Machine-learning estimates, not calculations

{"compound": "rock-salt MgO", "system": "Re on the Mg sublattice paired with an interstitial Cu atom at nearest-neighbour distance", "method": "surrogate HSE06", "binding energy (positive if they attract) (between neutral defects) [eV]": 1.56}
{"compound": "bixbyite In2O3", "space_group": "Ia-3", "system": "one Br atom in place of a host O atom immediately neighbouring N on the O sublattice", "method": "surrogate HSE06", "binding energy (positive if they attract) (Fermi level at the host's own trapped hole's level) [eV]": -1.98}
{"compound": "rhombohedral YOF", "system": "-1 state of the interstitial Br atom", "method": "ML-r2SCAN", "activation energy for migration [eV]": 1.47}
{"compound": "cubic diamond (C)", "system": "Pt_C-F_i complex", "method": "estimated HSE06", "remark": "shallow levels aren't counted", "CBM-referenced depth of ε(-1/-2) [eV]": 0.86}
{"compound": "GaN", "space_group": "P63mc", "system": "Co_i, q = +3, wurtzite", "method": "surrogate r2SCAN", "hopping barrier for long-range diffusion [eV]": 1.98}
{"compound": "Si-I", "system": "complex of an I atom occupying a Si site and interstitial Cr", "method": "ML-estimated HSE06", "binding energy (attraction positive) for I_Si(0) + Cr_i(+1) → I_Si–Cr_i(+1) [eV]": 0.98}
{"compound": "zinc-blende InP", "system": "Al on In's site next to Sn on In's site", "method": "ML-HSE06", "binding energy (positive if they attract) (Fermi level at the valence band's top) [eV]": -0.02}
{"compound": "bulk 2H-MoS2", "system": "1NN complex of a single Be atom replacing Mo with the N-on-S substitution", "method": "ML-predicted HSE06", "binding energy for all-neutral constituents [eV]": 0.38}
{"compound": "diamond-cubic Ge", "system": "complex of Se on the Ge site and interstitial Li", "method": "surrogate HSE06", "binding energy for E_F pinned at mid-gap [eV]": -0.55}
{"compound": "zinc-blende GaSb", "space_group": "F-43m", "system": "complex of a Zr_Ga substitution and a Fe_i interstitial", "method": "surrogate HSE06", "remark": "shallow levels aren't counted", "thermodynamic charge transition level (+2/+1) from the valence band [eV]": 0.04}
{"compound": "Hf0.5Zr0.5O2 in hafnia's polar orthorhombic form, with Hf and Zr in alternate (001) planes", "system": "Mg on Zr's site next to Ta on Zr's site", "method": "ML-estimated HSE06", "remark": "shallow levels aren't counted", "+2/+1 transition level relative to the CBM (downward) [eV]": 4.95}
{"compound": "wurtzite ZnO", "system": "C on O's site next to interstitial Li", "method": "ML-predicted HSE06", "complex binding energy for total charge +1 [eV]": 0.2}